At the ML-r2SCAN level, Cu$_{16}$Ti$_{15}$W$_{4}$Zr$_{5}$ [P1] shows a spin polarisation of current of -2 %. At the ML-r2SCAN level, AuHf$_{6}$InMoN$_{5}$ [P2$_{1}$/m] shows a states at the Fermi level of 0.25 per eV per atom. According to ML-r2SCAN+rVV10 shifted to the HSE06 gap, C$_{3}$H$_{12}$Ge$_{2}$N$_{2}$Se$_{7}$ [P2$_{1}$] has a refractive index at long wavelengths of 2.3. At the ML-r2SCAN level, Ba9Nb6Ni7Ge6O43 [P4/mmm] (at 300 K) shows a median lifetime (heat carriers) of 12 ps.